Approximate values from a learned model for possibly hypothetical materials (not first-principles results)

crystal, space group, case, method, remark, result
MgFe2S2O2, P21, -, ML-HSE06, -, predicted band gap Eg 2.34 eV
Zn2BeO3, Imm2, "interstitial O, in the growth that favours it most", ML-r²SCAN with HSE06 band edges, further charges may be stable, defect formation energy at mid-gap 2.65 eV
crystalline NbHf on amorphous ZrO2, -, -, ML-r2SCAN, a learned potential made the glass, unrelaxed W_sep 4.10 J/m^2
Ga₇AlO₁₂, P1̄, "N_O, in the growth that favours it most", ML-r²SCAN with HSE06 band edges, further charges may be stable, defect formation energy at mid-gap 2.47 eV
MnV4Cu4Se4S8, I-42m, -, ML-r2SCAN, -, shear modulus G 20.0 GPa
Sr₄N₂Se, Cmcm, Se_Sr, ML-HSE06, further charges may be stable, (1+/0) defect level above the top of the valence band 0.60 eV
Mg₄HfN₄, P1̄, -, ML-HSE06, -, predicted band gap Eg 2.41 eV
Zr₂TiAl₃Mo₃(103) surface, I4mm, -, an ML model of the study of adsorption in HSE06+D4 (starting from r²SCAN's structures), -, oxygen adsorption energy E_ads at the HSE06-D4 level -2.89 eV
amorphous Si₂₈.₂Ba₁₀.₄O₅₀.₃N₁₁, -, -, ML-r²SCAN+rVV10, a learned potential made the glass, mass per unit volume 3.51 g/cc
RhCo2, I4/mmm, -, ML-r2SCAN, -, intraband plasma frequency 6.81 eV
Cs₇AsTe₂(001) surface, P2₁/m, -, an ML model of the study of adsorption in HSE06+D4 (starting from r²SCAN's structures), -, hydrogen adsorption energy E_ads at the HSE06-D4 level -0.06 eV
Ba₃ZnPu₂O₉, P3̄m1, -, "ML-r²SCAN, quasi-harmonic to first order", -, r²SCAN orientation-averaged coefficient of linear thermal expansion at 300 K 11.6 10⁻⁶/K